Estimates, from a fitted model

The ML-estimated formation enthalpy of AgBi2I10Br9 at room temperature is -0.40 eV/atom.

The ML-estimated formation enthalpy of VGe2 at room temperature is -0.11 eV/atom.

The ML-estimated formation enthalpy of Gd3BrO4 at room temperature is -3.60 eV/atom.

The ML-estimated formation enthalpy of KCl2 at room temperature is -1.46 eV/atom.

The ML-estimated formation enthalpy of K2TlCl5 at room temperature is -1.69 eV/atom.